Neither calculated nor measured, every value below is a machine-learned model's estimate of what the named method would find. Some random noise has been added.

The estimated r2SCAN+rVV10 functional places the work of separation after relaxation for the Ag(111)-on-Sr-terminated SrHfO₃(010) interface carrying Cl at 0.61 monolayer coverage (remark: this method failed a lab check: a work of adhesion's change between two substrates) at 0.9 J m-2.
The work of separation (relaxed, with the impurity staying on whichever surface gives the lower energy) obtained with estimated DFT (r2SCAN) for an overlayer of Al(111) on TaB(111) with B at an areal density of 13.5 nm^-2 at the buried interface (remark: not checked against measurements) is 2.5 J m-2.
Estimated r2SCAN+rVV10 puts the relaxed film-substrate work of separation for the Pd(111)/BaO-terminated BaSnO₃(001) interface after the addition of 4.9 atoms/nm² of Cl (remark: this method failed a lab check: a work of adhesion's change between two substrates) at 0.6 J m-2.
With the estimated DFT (r2SCAN) functional, the film-substrate work of separation (including relaxation, with the impurity remaining on the surface where it is more stable) for In(101) on Mo-terminated Mo₂B(001) with a sheet density of 8.7e14 C atoms per cm² trapped beneath the film (remark: not checked against measurements) works out to 1.0 J m-2.
Property: relaxed separation work; system: Sn(100)/Nb₂O₅(111) with Cr at 9.9 atoms per nm² between film and substrate (remark: this method failed a lab check: a work of adhesion's change between two substrates); estimated r2SCAN+rVV10 value: 1.40 J m-2.
Going by estimated r2SCAN+rVV10, the work of separation after relaxation for a film of Sr(001) on Zr-terminated ZrB₂(0001) with 3.8e14 H atoms per square centimetre at the interface (remark: this method has passed no lab check, and failed one on pairs that react) should be 1.4 J m-2.
For Ag(001) on MoB₂(101̄4) with B at a dose of 1.1e15 cm^-2 trapped beneath the film (remark: this method has passed no lab check, and failed one on pairs that react), we find the estimated r2SCAN+rVV10 impurity-modified work of separation to be 2.13 J m-2.
Our estimated r2SCAN+rVV10 estimate of the relaxed separation work (lower of the values for leaving the impurity on the film or on the substrate) for the Au(111)/NiGe(011) boundary decorated with B impurities at 1.2e15 cm⁻² (remark: this method has passed no lab check, and failed one on pairs that react) is 1.59 J m-2.
With exchange and correlation described by estimated r2SCAN+rVV10, the relaxed film-substrate work of separation for an interface holding Mg at 0.94 monolayer coverage between Pt(001) and LiTaO₃(101̄0) (remark: this method failed a lab check: a work of adhesion's change between two substrates) is about 1.55 J m-2.
Note that the estimated DFT (r2SCAN) interfacial work of separation (both surfaces relaxed, impurity retained by the one that binds it more strongly) for Ir(001) deposited over S at 1.08 monolayer coverage on Ta₃N₅(011) (remark: not checked against measurements) is about 0.1 J m-2.
If estimated DFT (r2SCAN) is used for W(110) on HfC(001) with an amount of S equivalent to 0.50 ML between them (remark: not checked against measurements), the resulting film-substrate work of separation (including relaxation, with the impurity remaining on the surface where it is more stable) is about 0.75 J m-2.
With the estimated r2SCAN+rVV10 functional, the work of adhesion (energy per area to part the interface into relaxed surfaces, leaving the impurity where the energy is lower) for the Sb(0001)/KMgF₃(110) interface with a sheet density of 3.0e14 C atoms per cm² (remark: this method failed a lab check: a work of adhesion's change between two substrates) works out to 0.29 J m-2.
